# Output of a DFT surrogate

ML-r2SCAN+rVV10 predicts that V(110) on SiO2(111) (α-cristobalite structure) (remark: this method failed a lab check) has a work of separation W_sep of 1.79 J/m2.
ML-r2SCAN+rVV10 predicts that Ag(001) on Nb2O5(110) (B-type pentoxide structure) (remark: this method failed a lab check) has a work of separation W_sep of 0.77 J/m2.
ML-r2SCAN+rVV10 predicts that NiAl(110) on TiSi-ended Ti₅Si₃(0001) (Mn5Si3 structure) (remark: this method failed a lab check) has a work of separation W_sep of 3.01 J/m2.
ML-r2SCAN+rVV10 predicts that Cu₃Au(111) on HfSi(111) (FeB structure) (remark: this method failed a lab check) has a work of separation W_sep of 2.87 J/m2.
ML-r2SCAN+rVV10 gives Rh(111) on ZnGa₂O₄(001) (spinel structure) (remark: this method failed a lab check) a work of separation W_sep of 1.44 J/m2.
ML-r2SCAN+rVV10 gives Rh(001) on Ti-ended Ti3SiC2(0001) (312 MAX structure) (remark: this method failed a lab check) a work of separation W_sep of 6.29 J/m2.
ML-r2SCAN+rVV10 gives Pb(001) on Pt-ended PtCoO₂(0001) (delafossite structure) (remark: this method failed a lab check) a work of separation W_sep of 3.51 J/m2.
ML-r2SCAN+rVV10 gives Mg(0001) on Sn-ended SrSnO3(010) (orthorhombic perovskite structure) (remark: this method failed a lab check) a work of separation W_sep of 2.59 J/m2.
ML-r2SCAN+rVV10 gives Rh(111) on Ta₃N₅(011) (pseudobrookite structure) (remark: this method failed a lab check) a work of separation W_sep of 2.15 J/m2.
ML-r2SCAN+rVV10 gives Ru(0001) on SiC(110) (zinc blende structure) (remark: this method failed a lab check) a work of separation W_sep of 4.00 J/m2.
ML-r2SCAN+rVV10 predicts that Ru(0001) on HfGeO₄(112) (scheelite structure) (remark: this method failed a lab check) has a work of separation W_sep of 2.12 J/m2.
ML-r2SCAN+rVV10 predicts that Ga(010) on SiC(101̄0) (4H structure) (remark: this method failed a lab check) has a work of separation W_sep of 2.69 J/m2.